Rough figures, taken from calculations and perturbed at random

approximate HSE06 run on m-HfO2, hydrogen-niobium pair (H(i)–Nb(Hf)) finished: (+1/0) CTL above the VBM = 3.62 eV